{"formula": "K5SnBi3", "sg": "P2_1/c", "case": "vacancy-mediated Sn self-diffusion, ion charge: 3, path: the easiest", "xc": "ML-r2SCAN+rVV10 on a learned potential's paths", "Em [eV]": 1.2}
{"formula": "Cd4Se3S", "sg": "Pmn2_1", "case": "vacancy-mediated Cd self-diffusion, ion charge: 2, path: the easiest", "xc": "ML-r2SCAN+rVV10 on a learned potential's paths", "Em [eV]": 0.8}
{"formula": "TaAg3", "sg": "I4/mmm", "case": "migration of the Ag interstitial, path: the easiest", "xc": "ML-r2SCAN on a learned potential's paths", "Em [eV]": 0.0}
{"formula": "SrCuF4", "sg": "Cmc2_1", "case": "vacancy-mediated Sr self-diffusion, ion charge: 2, path: the easiest", "xc": "ML-HSE06 on a learned potential's paths", "Em [eV]": 1.4}
{"formula": "SrGe4O9", "sg": "P-6c2", "case": "Sr migration by the vacancy mechanism, charge: 2, path: the easiest", "xc": "ML-HSE06 on a learned potential's paths", "Em [eV]": 1.6}
{"formula": "Zr2Nb4In3N3", "sg": "C2/c", "case": "vacancy-mediated Nb self-diffusion, path: the easiest", "xc": "ML-r2SCAN on a learned potential's paths", "Em [eV]": 3.4}
{"formula": "C13H14N2O5S", "sg": "P-1", "case": "vacancy-mediated S self-diffusion, ion charge: 2, path: the easiest", "xc": "ML-r2SCAN on a learned potential's paths", "Em [eV]": 1.6}
{"formula": "CdAs2", "sg": "P21/c", "case": "Cd migration by the interstitial mechanism, path: the easiest", "xc": "ML-HSE06 on a learned potential's paths", "Em [eV]": 0.4}
{"formula": "AgTa3Se6", "sg": "Cmc2_1", "case": "vacancy-mediated Se self-diffusion, path: the easiest", "xc": "ML-r2SCAN on a learned potential's paths", "Em [eV]": 1.2}
{"formula": "Sc3AlO6", "sg": "R-3", "case": "vacancy-mediated Sc self-diffusion, ion charge: 3, path: the easiest", "xc": "ML-HSE06 on a learned potential's paths", "Em [eV]": 2.2}
{"formula": "BaGeO3", "sg": "P-1", "case": "vacancy-mediated Ba self-diffusion, ion charge: 2, path: the easiest", "xc": "ML-HSE06 on a learned potential's paths", "Em [eV]": 1.0}
{"formula": "CoNi5Ir", "sg": "P-3m1", "case": "vacancy-mediated Co self-diffusion, path: the easiest", "xc": "ML-r2SCAN on a learned potential's paths", "Em [eV]": 1.4}
{"formula": "Ti7IrO16", "sg": "Ibam", "case": "vacancy-mediated O self-diffusion, path: the easiest", "xc": "ML-r2SCAN on a learned potential's paths", "Em [eV]": 1.0}
{"formula": "SrScAsO", "sg": "Pmc2_1", "case": "vacancy-mediated As self-diffusion, ion charge: 2, path: the easiest", "xc": "ML-r2SCAN on a learned potential's paths", "Em [eV]": 1.3}
{"formula": "Nb6PtGe", "sg": "Pm-3", "case": "Ge migration by the interstitial mechanism, path: the easiest", "xc": "ML-r2SCAN+rVV10 on a learned potential's paths", "Em [eV]": 0.8}
{"formula": "Mg8TeSe7", "sg": "F-43m", "case": "migration of the Mg interstitial, ion charge: 2, path: the easiest", "xc": "ML-HSE06 on a learned potential's paths", "Em [eV]": 0.9}
{"formula": "CaMoC2", "sg": "P6_3/mmc", "case": "vacancy-mediated Ca self-diffusion, ion charge: 2, path: the easiest", "xc": "ML-r2SCAN on a learned potential's paths", "Em [eV]": 0.9}
{"formula": "Sb6O13", "sg": "Imm2", "case": "migration of the Sb interstitial, ion charge: 1, path: the easiest", "xc": "ML-r2SCAN on a learned potential's paths", "Em [eV]": 1.1}
{"formula": "SrMgAg2", "sg": "Amm2", "case": "Ag migration by the vacancy mechanism, path: the easiest", "xc": "ML-r2SCAN on a learned potential's paths", "Em [eV]": 0.6}
{"formula": "MgPtGe2", "sg": "Pmmm", "case": "Pt migration by the interstitial mechanism, path: the easiest", "xc": "ML-r2SCAN on a learned potential's paths", "Em [eV]": 0.7}
{"formula": "NaCaSn4HO10", "sg": "P3m1", "case": "migration of the Ca interstitial, ion charge: 2, path: the easiest", "xc": "ML-r2SCAN on a learned potential's paths", "Em [eV]": 1.2}
{"formula": "CeHSe", "sg": "I41md", "case": "H migration by the vacancy mechanism, charge: 2, path: the easiest", "xc": "ML-r2SCAN+rVV10 on a learned potential's paths", "Em [eV]": 0.9}
{"formula": "GaRh2Ge2", "sg": "I4/mmm", "case": "Ge migration by the interstitial mechanism, path: the easiest", "xc": "ML-r2SCAN on a learned potential's paths", "Em [eV]": 0.5}
{"formula": "Zn8TeSe7", "sg": "F-43m", "case": "vacancy-mediated Zn self-diffusion, ion charge: 2, path: the easiest", "xc": "ML-r2SCAN on a learned potential's paths", "Em [eV]": 1.2}